Properties predicted by machine learning:

AlScY2S6 (space group P2_1/c, #14), temp. 300 K
functional: ML-DFT-r2SCAN
lattice thermal conductivity κ_pure of isotopically pure material: 2.4 W/m·K

MgCdS2 (space group P-4m2, #115)
functional: ML-r2SCAN+rVV10
r2SCAN-BTE orientationally averaged lattice thermal conductivity at room temperature in the isotopically pure limit: 11 W/m·K

Hg3CaTe4 (space group Pnma, #62), temperature: 300
functional: ML-DFT-r2SCAN
r2SCAN-BTE orientationally averaged lattice thermal conductivity at room temperature in the isotopically pure limit: 0.24 W/m·K

AlRbF4 (space group I4_1/a, #88)
functional: ML-DFT-r2SCAN
r2SCAN-BTE orientationally averaged lattice thermal conductivity at room temperature in the isotopically pure limit: 1.1 W/m·K

Li6C3Cl2 (space group Pbca, #61)
functional: ML-DFT-r2SCAN
r2SCAN-BTE orientationally averaged lattice thermal conductivity at room temperature in the isotopically pure limit: 1.7 W/m·K

Zn2AlPN4 (space group I-42m, #121), temp. 300 K
functional: ML-DFT-r2SCAN
lattice thermal conductivity κ_pure of isotopically pure material: 54 W/m·K

BiZn2Ta3Ba2O13 (space group F222, #22), temp. 300 K
functional: ML-DFT-r2SCAN
lattice thermal conductivity κ_pure of isotopically pure material: 1.6 W/m·K

AlTlF6 (space group R-3, #148), temp. 300 K
functional: ML-DFT-r2SCAN
lattice thermal conductivity κ_pure of isotopically pure material: 5 W/m·K

Mg3CaH8 (space group Pmna, #53), temp. 300 K
functional: ML-DFT-r2SCAN
lattice thermal conductivity κ_pure of isotopically pure material: 8 W/m·K

Y6BeGa6Fe2S21 (space group P21), at 300 K
functional: ML-DFT-r2SCAN
lattice thermal conductivity κ_pure of isotopically pure material: 1.1 W/m·K

SrBa3CsB5O12 (space group P321, #150)
functional: ML-DFT-r2SCAN
r2SCAN-BTE orientationally averaged lattice thermal conductivity at room temperature in the isotopically pure limit: 1.1 W/m·K

PtFrIO6 (space group P312, #149), temp. 300 K
functional: ML-DFT-r2SCAN
lattice thermal conductivity κ_pure of isotopically pure material: 6 W/m·K

AgRhK2H6 (space group P-3m1, #164), temperature: 300
functional: ML-DFT-r2SCAN
r2SCAN-BTE orientationally averaged lattice thermal conductivity at room temperature in the isotopically pure limit: 2.3 W/m·K

Al2PbSb2O7 (space group R-3, #148), temperature: 300
functional: ML-DFT-r2SCAN
r2SCAN-BTE orientationally averaged lattice thermal conductivity at room temperature in the isotopically pure limit: 4 W/m·K

CoPtRuO6 (space group P-31c), at 300 K
functional: ML-r2SCAN+U
lattice thermal conductivity κ_pure of isotopically pure material: 9 W/m·K

NiBr2 (space group P4_2/mnm, #136), temp. 300 K
functional: ML-DFT-r2SCAN
lattice thermal conductivity κ_pure of isotopically pure material: 5 W/m·K

LaCsTe2 (space group R-3m, #166), temp. 300 K
functional: ML-r2SCAN+rVV10
lattice thermal conductivity κ_pure of isotopically pure material: 2.1 W/m·K

WRb3ClO4 (space group C2/m, #12), temp. 300 K
functional: ML-DFT-r2SCAN
lattice thermal conductivity κ_pure of isotopically pure material: 0.5 W/m·K

Nd4Si4BiB3O20 (space group P3_1, #144)
functional: ML-DFT-r2SCAN
r2SCAN-BTE orientationally averaged lattice thermal conductivity at room temperature in the isotopically pure limit: 1.8 W/m·K

Bi3SnCd3Cu9S13 (space group R3, #146), temperature: 300
functional: ML-DFT-r2SCAN
r2SCAN-BTE orientationally averaged lattice thermal conductivity at room temperature in the isotopically pure limit: 0.8 W/m·K

GeAsO (space group P1, #1), temp. 300 K
functional: ML-r2SCAN+rVV10
lattice thermal conductivity κ_pure of isotopically pure material: 8 W/m·K

PdNaPS4 (space group I4/mcm, #140)
functional: ML-r2SCAN+rVV10
r2SCAN-BTE orientationally averaged lattice thermal conductivity at room temperature in the isotopically pure limit: 1.9 W/m·K

HgMg5TeSe5 (space group P2_12_12_1, #19), temperature: 300
functional: ML-DFT-r2SCAN
r2SCAN-BTE orientationally averaged lattice thermal conductivity at room temperature in the isotopically pure limit: 1.8 W/m·K

VSr3RaSiO12 (space group P1, #1), temp. 300 K
functional: ML-DFT-r2SCAN
lattice thermal conductivity κ_pure of isotopically pure material: 1.0 W/m·K

SbCl3 (space group Pnma, #62), temperature: 300
functional: ML-r2SCAN+rVV10
r2SCAN-BTE orientationally averaged lattice thermal conductivity at room temperature in the isotopically pure limit: 0.6 W/m·K

Tl6USe12 (space group P-1), temperature: 300
functional: ML-DFT-r2SCAN
r2SCAN-BTE orientationally averaged lattice thermal conductivity at room temperature in the isotopically pure limit: 0.27 W/m·K

WZnBa2O6 (space group C2/m, #12), temp. 300 K
functional: ML-DFT-r2SCAN
lattice thermal conductivity κ_pure of isotopically pure material: 2.8 W/m·K

Sc2InCdAs3Se (space group Pm, #6), temperature: 300
functional: ML-DFT-r2SCAN
r2SCAN-BTE orientationally averaged lattice thermal conductivity at room temperature in the isotopically pure limit: 4 W/m·K

Ba2Pr(CO3)3F (space group Pmn21), at 300 K
functional: ML-DFT-r2SCAN
lattice thermal conductivity κ_pure of isotopically pure material: 1.3 W/m·K

VAl2Cl8 (space group C2/c, #15), temp. 300 K
functional: ML-r2SCAN+U+rVV10
lattice thermal conductivity κ_pure of isotopically pure material: 1.1 W/m·K

CrGe2 (space group P6_222, #180)
functional: ML-DFT-r2SCAN
r2SCAN-BTE orientationally averaged lattice thermal conductivity at room temperature in the isotopically pure limit: 6 W/m·K

Pd4HgC6S7 (space group P-1, #2), temp. 300 K
functional: ML-DFT-r2SCAN
lattice thermal conductivity κ_pure of isotopically pure material: 2.7 W/m·K